Estimates, from a fitted model

Columns: ML-estimated highest phonon frequency [cm⁻¹]; ML-estimated volume per atom [Å³]
Rb2NiS2 420, 29.2
Pb2Rb3Br6Cl3 222, 35.1
MnRhS6Sr2 399, 20.6
NiKRbS2 409, 27.0
TePbO4 762, 14.20
SrTi(GeO3)3 937, 13.48
SiTe2O6 935, 13.86
Cr(OH)2 (space group P-3m1) 3298, 8.24
Bi0.05As0.95 253, 22.6
Ti3Y2Rb2O10 843, 13.25
WBi 198, 22.2
NbLuSe4 270, 24.1
AlS (space group R3m) 482, 21.2
CaMg6Fe2As6 314, 20.6
GaLaSrS4 391, 24.4
Al6Pd5 327, 15.05
AsPSe3 443, 25.8
Ti0.96Ho0.04O2 833, 10.90
NdYInPS7 527, 22.5
Co0.21Cu0.79Fe2O4 (space group Fd-3m) 680, 10.55
ZrSrF6 608, 16.00
HoS0.0092Ni0.9108Sb 196, 20.8
Ta4HfB5 702, 11.48
NiAg2GeS4 410, 20.2